Neural-network predictions for possibly hypothetical materials (not simulated directly).

ML-r2SCAN meta-GGA run on tetragonal Mo3HSF23 (#107) finished: static dielectric constant κ = 4.30
ML-HSE06 hybrid DFT run on monoclinic Sr2LaBiO6 (#12), bismuth-on-oxygen antisite defect (remark: further charges may be stable) finished: trap level E_t − E_v (1−/0) = 2.65 eV
ML-r2SCAN meta-GGA run on trigonal Cs3La3Zn4Ag8F33 (#164) finished: estimated energy gap = 0.00 eV
ML-r2SCAN meta-GGA run on tetragonal SrSiAs2 (#122) finished: high-frequency dielectric constant = 9.6
ML-HSE06+SOC run on Ga0.75In0.25N/In0.125Al0.1875Ga0.6875N heterojunction, (0001) orientation, at the in-plane lattice constant of Cd0.125Zn0.875O (remark: this method failed a lab check) finished: VBO (In0.25Ga0.75N − In0.125Al0.1875Ga0.6875N) = 0.16 eV
ML-r2SCAN meta-GGA run on orthorhombic Ga3WN5 (#29) finished: formation enthalpy = -0.45 eV per atom
ML-HSE06+SOC run on In0.5Al0.125Ga0.375As/In0.125Al0.875As0.4375Sb0.5625 heterojunction, (001) orientation, at the in-plane lattice constant of InP (remark: this method failed a lab check) finished: CBO (In0.125Al0.875As0.4375Sb0.5625 − In0.5Al0.125Ga0.375As) = 0.82 eV
ML-r2SCAN meta-GGA run on monoclinic La2Te3 (#12) finished: compression modulus = 28.8 GPa
ML-r2SCAN+rVV10 run on TaNbOx glass (Ta:Nb = 87:13) (remark: a learned potential made the glass) finished: energy of formation = -3.01 eV per atom
ML-r2SCAN+rVV10 with HSE06 band edges run on PdTe2/single-layer WSSe (Se side down) contact (remark: this method failed a lab check) finished: E_c − E_F at the interface = 1.37 eV
ML-r2SCAN+rVV10 run on Rb2NiCrS4 (Fddd), temperature: 300 finished: lattice contribution to the thermal conductivity at 300 K (directional average, single isotope per element, r2SCAN + BTE) = 1.26 W/(m·K)
ML-r2SCAN meta-GGA run on monoclinic SbO(PO4) (#15) finished: static dielectric constant κ = 7.3
ML-PBEsol+U run on triclinic Sr3Ca3GaSb3Au2 (#1) finished: static dielectric constant κ = 21.4
ML-r2SCAN meta-GGA run on orthorhombic Gd2SiP4Te (#57), at 300 K finished: isotopically pure lattice thermal conductivity = 4.6 W/(m·K)
an ML model of the study of a defect (r2SCAN+rVV10, against HSE06's band edges) run on Lu2MgS4 (Fd-3m), interstitial H (remark: further charges may be stable) finished: E_form (mid-gap Fermi level, growth conditions favoring the defect) = 1.49 eV
ML-HSE06+SOC run on Al0.0625In0.9375P/MgSe heterojunction, (001) orientation, at the in-plane lattice constant of GaSb (remark: this method failed a lab check) finished: VBO (In0.9375Al0.0625P − MgSe) = 1.35 eV
ML-r2SCAN+rVV10 run on Pnma BeAl2O4(100) on P4/nmm PrOI(001) (remark: this method failed a lab check) finished: interfacial work of separation = 0.42 J m-2
ML-r2SCAN meta-GGA run on orthorhombic Gd3BiO4Cl4 (131) (#38) finished: ionization energy = 6.64 eV
ML-r2SCAN meta-GGA run on tetragonal Zr2ReIn (#123), neutral rhenium monovacancy, Re-rich finished: E_form = 2.16 eV
ML-r2SCAN+U and HSE06 run on Mg2YCrO6 (P1) finished: static dielectric constant κ = 20.0
ML-HSE06+SOC run on GaP0.6875As0.3125/Ga0.3125In0.6875P heterojunction, (110) orientation, at the in-plane lattice constant of GaAs (remark: this method failed a lab check) finished: VBO (GaAs0.3125P0.6875 − In0.6875Ga0.3125P) = 0.13 eV
an ML model of a dielectric-dependent hybrid+SOC run on β-Ga1.5Al0.5O3/β-Al0.25In0.25Ga1.5O3 heterojunction, (−201) orientation, at the in-plane lattice constant of β-AlGaO3 (remark: this method failed a lab check) finished: CBO (β-Al0.25In0.25Ga1.5O3 − β-Al0.5Ga1.5O3) = -0.31 eV
ML-r2SCAN meta-GGA run on Ta5As4/BAs(110) finished: interfacial energy γ = 1.50 J m-2
ML-r2SCAN+rVV10 with HSE06 band edges run on Fd-3m LaNi2(111) on P-3m1 CaMg2Bi2(10-11) (remark: this method failed a lab check) finished: E_c − E_F at the interface = 0.37 eV
ML-r2SCAN meta-GGA run on tetragonal La2Ir3GaGe4 (#115) finished: Drude plasma frequency = 4.15 eV
ML-r2SCAN meta-GGA run on Ru2AuGa3 (Cmmm) finished: formation enthalpy = -0.29 eV per atom
an ML model of a learned potential run on silicon tantalum titanium yttrium oxynitride glass (Si0.38Ta0.38Ti0.12Y0.12O1.272N0.572) finished: density = 5.27 g/cm^3
ML-r2SCAN with hybrid band edges run on amorphous Mg0.8Si0.2O1.2 on AlGaAs2 (remark: a learned potential made the glass; this method failed a lab check) finished: CBO (barrier for electrons) = 1.27 eV
ML-r2SCAN+rVV10 run on monoclinic CsAuI4 (#15) finished: effective mass of a hole (m*_h) = 1.58 m_0
ML-r2SCAN+rVV10 run on monoclinic Mn4GeSe2 (#12) finished: conduction-band effective mass = 1.14 m_0
ML-r2SCAN+rVV10 run on monoclinic Cs3Rb3V2S2O6 (#3) finished: conduction-band effective mass = 7.0 m_0
ML-HSE06 hybrid DFT run on monoclinic NaCaYCl6 (#14) finished: estimated energy gap = 6.49 eV